ScAl3 intermetallic in Pm-3m, no. 221 was studied in ML-r2SCAN, where its bulk modulus B equals 93 GPa.
Y2TiPt4Nb3 in P-4m2 was studied in ML-r2SCAN, where its plasma frequency ω_p equals 2.90 eV.
Within ML-r2SCAN+U, GaSbO4 in Cmmm is found to have a bulk modulus B of 212 GPa.
LaCu2O4 in C2/m (temperature: 300) was studied in ML-r2SCAN, where its lattice contribution to the thermal conductivity at room temperature (directional average, single isotope per element, r2SCAN + BTE) equals 8.3 W/mK.
Within ML-r2SCAN, zinc platinum sulfide (ZnPt4S8) in F-43m, no. 216 is found to have an elastic shear modulus of 33.4 GPa.
A Br substitutional on O in Rh2O3(II)-type Ga2O3 (at the chemical potential limit most favorable to the defect) was studied in ML-r2SCAN with HSE06 band edges (remark: further charges may be stable), where its formation energy ΔE_f with the Fermi level at the center of the bandgap equals 2.76 eV.
Within ML-r2SCAN, largely disordered Sr3Cu on top of hafnium oxide, with 2 O/nm² at the interface (remark: a learned potential made the glass) is found to have a work per unit area to separate the interface without relaxation of 2.86 J/m^2.
Within ML-r2SCAN, strontium americium tantalum oxide (Sr2AmTaO6) in P21/c, no. 14 is found to have an average electron effective mass of 6.1 m₀.
the strontium stannate/K0.5Na0.5Ta0.5Nb0.5O3 heterojunction on KTaO3(001) was studied in an ML model of a dielectric-dependent hybrid + spin-orbit coupling (remark: this method failed a lab check), where its CBO (second layer − the first layer) equals -0.57 eV.
Within ML-r2SCAN, a (0 0 1)-oriented surface of silver platinum chloride (AgPtCl6) in P-1, no. 2 (from the bulk band edges) is found to have a VBM depth below vacuum of 7.38 eV.
Within ML-HSE06, a (0 1 1)-oriented surface of niobium vanadium oxide (NbVO5) in Pnma, no. 62 (from the bulk band edges) is found to have a VBM depth below vacuum of 10.09 eV.
HoCo6Ni4Ge2B2 in R-3m was studied in ML-PBEsol, where its bulk resistivity at room temperature equals 52 uOhm cm.